Estimated by a model fitted to DFT

According to ML-r2SCAN+rVV10, Pnnm PtGe2(101) on Fm-3m LiF(100) (remark: this method failed a lab check: work of separation) has a work of separation of 0.38 J/m². According to ML-r2SCAN+rVV10, tantalum nitride (11-20) [P-62m] on niobium iron antimonide (110) (remark: this method failed a lab check: work of separation) has a work of separation of 2.28 J/m². At the ML-r2SCAN+rVV10 level, a calcium(001)/B-terminated CuAl2-structured ditantalum boride (001) stack (remark: this method has passed no lab check, and failed one on pairs that react) shows a work of separation of 2.33 J/m². At the ML-r2SCAN+rVV10 level, copper(110) on zirconium monotelluride (10-11) shows a work of separation of 2.43 J/m². According to ML-r2SCAN+rVV10, iron monoboride (110) on CuAl(001) has a work of separation of 3.13 J/m². According to ML-r2SCAN+rVV10, niobium(110) on copper aluminum ditelluride (001) (remark: this method failed a lab check: work of separation) has a work of separation of 2.13 J/m². According to ML-r2SCAN+rVV10, zirconium(0001) on Ta2Se(001) has a work of separation of 1.96 J/m². At the ML-r2SCAN+rVV10 level, selenium dioxide (100) on silica(101) [P4_12_12] shows a work of separation of 2.07 J/m². At the ML-r2SCAN+rVV10 level, gallium(III) sulfide (010) on rhombohedral germanium telluride (11-20) shows a work of separation of 0.38 J/m². According to ML-r2SCAN+rVV10, tantalum dioxide (110) on titanium monoselenide (10-10) has a work of separation of 1.75 J/m². According to ML-r2SCAN+rVV10, hexagonal lanthanum(0001) on MgPd(100) has a work of separation of 3.18 J/m². According to ML-r2SCAN+rVV10, barium trisulfide (001) on silver oxide (110) has a work of separation of 0.78 J/m². At the ML-r2SCAN+rVV10 level, magnesium(0001) on Zr3Te(101) shows a work of separation of 1.61 J/m². At the ML-r2SCAN+rVV10 level, indium monotelluride (100) on iridium(111) shows a work of separation of 2 J/m². According to ML-r2SCAN+rVV10, copper(100) on ditantalum silicide (101) has a work of separation of 3.91 J/m². According to ML-r2SCAN+rVV10, lanthanum oxytelluride (101) on La4O4Se3(100) has a work of separation of 0.93 J/m². According to ML-r2SCAN+rVV10, trigonal germanium dioxide (01-11) on osmium monosilicide (100) has a work of separation of 2.53 J/m². According to ML-r2SCAN+rVV10, RbHoSe2(11-20) on SrCaGe(001) has a work of separation of 0.87 J/m². At the ML-r2SCAN+rVV10 level, P42/mnm RuO2(100) on Immm Na2PtO2(010) (remark: this method failed a lab check: work of separation) shows a work of separation of 1.41 J/m². According to ML-r2SCAN+rVV10, zirconium triselenide (001) on lithium hydride (100) has a work of separation of 0.41 J/m². At the ML-r2SCAN+rVV10 level, ZrNi3(0001) on Ta2AlC(0001) shows a work of separation of 5.02 J/m². At the ML-r2SCAN+rVV10 level, sodium(100) on copper cadmium germanium selenide (001) (remark: this method failed a lab check: work of separation) shows a work of separation of 1.82 J/m². At the ML-r2SCAN+rVV10 level, P-3m1 SrZn2P2(0001) on P63/mmc MoS2(0001) shows a work of separation of 0.37 J/m². At the ML-r2SCAN+rVV10 level, molybdenum diphosphide (010) on Ti2GaC(10-10) shows a work of separation of 1.73 J/m².